# Approximate values from a learned model for materials that may not exist

Calculations on a Ca0.5Pb0.5SnO3/SrSnO3 heterostructure (substrate: KNbO3(001)) with an ML model of a dielectric-dependent hybrid + SOC (remark: this method failed a lab check) yield an electron barrier from the first layer into the second of -0.37 eV.
With an ML model of a dielectric-dependent hybrid + SOC, we obtain for a β-(Al0.75Ga0.25)2O3/β-(Al0.625Ga0.375)2O3 heterostructure (substrate: β-Al0.75Ga1.25O3(001)) (remark: this method failed a lab check) an electron barrier from the first layer into the second of -0.18 eV.
Calculations on a Ca0.5Pb0.5Hf0.25Sn0.75O3/La0.5Y0.5Sc0.5Lu0.5O3 heterostructure (substrate: BaTiO3(001)) with an ML model of a dielectric-dependent hybrid + SOC (remark: this method failed a lab check) yield an electron barrier from the first layer into the second of 1.96 eV.
Calculations on a KTaO3/BaTi0.25Ge0.75O3 heterostructure (substrate: Sr0.5Pb0.5Zr0.5Sn0.5O3(001)) with an ML model of a dielectric-dependent hybrid + SOC (remark: this method failed a lab check) yield an electron barrier from the first layer into the second of -0.61 eV.
With an ML model of a dielectric-dependent hybrid + SOC, we obtain for a Ca0.5Pb0.5HfO3/YInO3 heterostructure (substrate: PbSnO3(001)) (remark: this method failed a lab check) an electron barrier from the first layer into the second of -0.47 eV.
With an ML model of a dielectric-dependent hybrid + SOC, we obtain for AgNbO3/BaSnO3 on SrTiO3(001) (remark: this method failed a lab check) an electron barrier from the first layer into the second of 0.23 eV.
With an ML model of a dielectric-dependent hybrid + SOC, we obtain for a β-(Al0.75In0.25)2O3/β-YGaO3 heterostructure (substrate: β-Ga2O3(001)) (remark: this method failed a lab check) an electron barrier from the first layer into the second of 0.27 eV.
Calculations on a β-AlIn0.25Ga0.75O3/β-Al1.25In0.5Ga0.25O3 heterostructure (substrate: β-Ga2O3(001)) with an ML model of a dielectric-dependent hybrid + SOC (remark: this method failed a lab check) yield an electron barrier from the first layer into the second of -0.09 eV.
With an ML model of a dielectric-dependent hybrid + SOC, we obtain for a CaZr0.5Sn0.5O3/YScO3 heterostructure (substrate: PbZr0.5Hf0.5O3(001)) (remark: this method failed a lab check) an electron barrier from the first layer into the second of 0.55 eV.
Calculations on a β-(Al0.75In0.25)2O3/β-Al0.5In0.25Ga1.25O3 heterostructure (substrate: β-Al1.25Ga0.75O3(−201)) with an ML model of a dielectric-dependent hybrid + SOC (remark: this method failed a lab check) yield an electron barrier from the first layer into the second of -0.68 eV.
Calculations on β-Al0.5Ga1.5O3/β-Al1.25Ga0.75O3 on β-Al1.5Ga0.5O3(−201) with an ML model of a dielectric-dependent hybrid + SOC (remark: this method failed a lab check) yield an electron barrier from the first layer into the second of 0.76 eV.
With an ML model of a dielectric-dependent hybrid + SOC, we obtain for a SrSnO3/BaSn0.5Ge0.5O3 heterostructure (substrate: LaGa0.25Sc0.75O3(001)) (remark: this method failed a lab check) an electron barrier from the first layer into the second of -1.95 eV.
With an ML model of a dielectric-dependent hybrid + SOC, we obtain for K0.5Ag0.5NbO3/LaLuO3 on SrTiO3(001) (remark: this method failed a lab check) an electron barrier from the first layer into the second of 3.95 eV.
Calculations on a β-Ga2O3/β-(Al0.625Ga0.375)2O3 heterostructure (substrate: β-AlIn0.25Ga0.75O3(−201)) with an ML model of a dielectric-dependent hybrid + SOC (remark: this method failed a lab check) yield an electron barrier from the first layer into the second of 1.04 eV.
Calculations on a β-Al0.25In0.5Ga1.25O3/β-Al0.5In0.5GaO3 heterostructure (substrate: β-Al0.25Ga1.75O3(−201)) with an ML model of a dielectric-dependent hybrid + SOC (remark: this method failed a lab check) yield an electron barrier from the first layer into the second of 0.14 eV.
With an ML model of a dielectric-dependent hybrid + SOC, we obtain for PbHf0.75Ti0.25O3/PbTiO3 on SrGeO3(001) (remark: this method failed a lab check) an electron barrier from the first layer into the second of -0.51 eV.
With an ML model of a dielectric-dependent hybrid + SOC, we obtain for a Ba0.5Pb0.5TiO3/BiGaO3 heterostructure (substrate: LaAl0.75Sc0.25O3(001)) (remark: this method failed a lab check) an electron barrier from the first layer into the second of 0.87 eV.
Calculations on a LaAl0.25Sc0.75O3/Ba0.5Ca0.5Zr0.25Hf0.75O3 heterostructure (substrate: SrTiO3(001)) with an ML model of a dielectric-dependent hybrid + SOC (remark: this method failed a lab check) yield an electron barrier from the first layer into the second of -1.03 eV.
With an ML model of a dielectric-dependent hybrid + SOC, we obtain for a β-(Al0.25Ga0.75)2O3/β-(Al0.625Ga0.375)2O3 heterostructure (substrate: β-AlIn0.25Ga0.75O3(010)) (remark: this method failed a lab check) an electron barrier from the first layer into the second of 0.83 eV.
Calculations on a BiAl0.5Sc0.5O3/Ba0.5Ca0.5HfO3 heterostructure (substrate: Y0.5Bi0.5LuO3(001)) with an ML model of a dielectric-dependent hybrid + SOC (remark: this method failed a lab check) yield an electron barrier from the first layer into the second of 1.79 eV.
With an ML model of a dielectric-dependent hybrid + SOC, we obtain for BiScO3/SrHfO3 on PbSnO3(001) (remark: this method failed a lab check) an electron barrier from the first layer into the second of 1.78 eV.
Calculations on PbSnO3/Ba0.5Sr0.5GeO3 on SrHf0.5Sn0.5O3(001) with an ML model of a dielectric-dependent hybrid + SOC (remark: this method failed a lab check) yield an electron barrier from the first layer into the second of -1.81 eV.
Calculations on a LaScO3/Sr0.5Ca0.5Zr0.75Ti0.25O3 heterostructure (substrate: SrZrO3(001)) with an ML model of a dielectric-dependent hybrid + SOC (remark: this method failed a lab check) yield an electron barrier from the first layer into the second of -1.72 eV.
Calculations on a La0.5Bi0.5Al0.75Sc0.25O3/PbTiO3 heterostructure (substrate: BaSnO3(001)) with an ML model of a dielectric-dependent hybrid + SOC (remark: this method failed a lab check) yield an electron barrier from the first layer into the second of -0.92 eV.
Calculations on a La0.5Bi0.5Al0.75In0.25O3/PbHf0.5Ge0.5O3 heterostructure (substrate: CaZr0.75Ti0.25O3(001)) with an ML model of a dielectric-dependent hybrid + SOC (remark: this method failed a lab check) yield an electron barrier from the first layer into the second of -0.52 eV.
With an ML model of a dielectric-dependent hybrid + SOC, we obtain for a SrSnO3/SrTiO3 heterostructure (substrate: Ca0.5Pb0.5SnO3(001)) (remark: this method failed a lab check) an electron barrier from the first layer into the second of -0.06 eV.
Calculations on β-Al0.5In0.25Ga1.25O3/β-Al0.5Ga1.5O3 on β-Al0.75Ga1.25O3(010) with an ML model of a dielectric-dependent hybrid + SOC (remark: this method failed a lab check) yield an electron barrier from the first layer into the second of 0.31 eV.
Calculations on a CaSn0.5Ti0.5O3/NaSbO3 heterostructure (substrate: SrGeO3(001)) with an ML model of a dielectric-dependent hybrid + SOC (remark: this method failed a lab check) yield an electron barrier from the first layer into the second of -2.10 eV.
Calculations on a BaHf0.5Ti0.5O3/Ba0.5Sr0.5Zr0.5Sn0.5O3 heterostructure (substrate: BaSnO3(001)) with an ML model of a dielectric-dependent hybrid + SOC (remark: this method failed a lab check) yield an electron barrier from the first layer into the second of 2.00 eV.
Calculations on an AgTa0.75Nb0.25O3/PbHf0.5Ti0.5O3 heterostructure (substrate: Ba0.5Sr0.5HfO3(001)) with an ML model of a dielectric-dependent hybrid + SOC (remark: this method failed a lab check) yield an electron barrier from the first layer into the second of 0.58 eV.
With an ML model of a dielectric-dependent hybrid + SOC, we obtain for a La0.5Bi0.5LuO3/SrZr0.75Hf0.25O3 heterostructure (substrate: KTa0.25Nb0.75O3(001)) (remark: this method failed a lab check) an electron barrier from the first layer into the second of 0.69 eV.
Calculations on a BaGeO3/LaInO3 heterostructure (substrate: SrHfO3(001)) with an ML model of a dielectric-dependent hybrid + SOC (remark: this method failed a lab check) yield an electron barrier from the first layer into the second of 3.13 eV.